Learned estimates of DFT results for materials that may not exist

Formula & Space group & Case & Method & Remark & Result \\
\hline
Ca5B3O9F & Pnma & at 300 K & ML-r2SCAN meta-GGA & - & isotopically pure lattice thermal conductivity 2.20 W/(m K) \\
Sc2SeOCl2(010) surface & P2/c & - & ML-r2SCAN+D4 & - & surface energy 0.19 J/m2 \\
La2Si9IrRh3 & P-4m2 & (001) surface & ML-r2SCAN+rVV10 & - & work function 3.63 eV \\
strontium in rhodium at 550 K & - & - & ML-r2SCAN meta-GGA & - & free energy of segregation to grain boundaries -1.85 eV \\
rhenium (0001)/indium oxide (11−20) (corundum type) & - & - & ML-r2SCAN+rVV10 with HSE06 band edges & - & electron barrier -0.51 eV \\
GaAgNaRbF6(110) surface & F-43m & - & ML-r2SCAN meta-GGA & - & ionization potential 6.55 eV \\
Co5SiP2 & P321 & (0001) surface & ML-r2SCAN+rVV10 & - & surface energy 2.17 J/m2 \\
AgMgGaS3 & C2221 & temperature: 300 & ML-r2SCAN+rVV10 & - & mean lattice thermal conductivity with one isotope of each element at 300 K by the Boltzmann equation in r2SCAN 1.69 W/(m K) \\
GeSe2 & I41/acd & Se on the Ge site, in the growth that favours it most & ML-r2SCAN+rVV10 with HSE06 band edges & further charges may be stable & formation energy with Fermi level in mid gap 1.60 eV \\
SnPbTe2 & P4/mmm & interstitial H & an ML model of the study of a defect (r2SCAN+rVV10, against HSE06's band edges) & further charges may be stable & defect's formation energy in mid-gap, under the growth that favours it 1.61 eV \\
P21/c XeF4(100) on Pnnm CrB4(101) & - & - & ML-r2SCAN+rVV10 & this method failed a lab check & work of separation 4.02 J/m² \\
a-NbSiTe (atomic ratio Nb:Si:Te = 24:32:44) & - & - & ML-r2SCAN+rVV10 & a learned potential made the glass & Young's modulus 39.1 GPa \\
a-Pb–Sr–Te–Bi–O (19.5 at.% Pb, 14.5 at.% Sr, 7.3 at.% Te, 4.1 at.% Bi and 54.6 at.% O) & - & - & ML-r2SCAN+rVV10 & a learned potential made the glass & Young's modulus 33.8 GPa \\
YNaSe2 & R-3m & - & ML-r2SCAN meta-GGA & - & formation energy -2.01 eV/atom \\
1L MoSSe (Se side down) on a HfSiS electrode & - & - & ML-r2SCAN+rVV10 with HSE06 band edges & this method failed a lab check & electron barrier 1.17 eV \\
Fm-3m CsF(110) on P42/mnm SnO2(110), fit 3 & - & - & ML-r2SCAN+rVV10 with HSE06 band edges & - & valence offset (film less substrate) -0.46 eV \\
Sr3As2Pt2Pb3 & P21/m & - & ML-r2SCAN meta-GGA & - & bulk modulus 55 GPa \\
Ba5ZrScAlB2 & I-4m2 & - & ML-r2SCAN meta-GGA & - & bulk modulus 18.4 GPa \\
CuBe2AlTe4 & Pmn21 & - & ML-r2SCAN+rVV10 & - & shear modulus 33.8 GPa \\
amorphous Si54La31Sr8Ti7 oxynitride with 31% N & - & - & ML-HSE06 hybrid DFT & a learned potential made the glass & estimated gap with tail states 3.73 eV \\
A15 Nb3Te (110) on top of B3 beryllium telluride (110) & - & - & ML-r2SCAN+rVV10 & this method failed a lab check & work of separation 2.37 J/m² \\
TeS2 & C2/m & (001) surface, from the bulk band edges & ML-HSE06 hybrid DFT & - & ionization potential 5.55 eV \\
Tl2K2P2S6 & C2/m & neutral P vacancy defect, P-rich & ML-r2SCAN+rVV10 & - & formation energy 2.80 eV \\
Ga0.5In0.5P/Ga0.125Al0.875As heterojunction on a (001) In0.625Al0.375As substrate & - & - & ML-HSE06 + SOC & this method failed a lab check & electron barrier from the first layer into the second 0.18 eV \\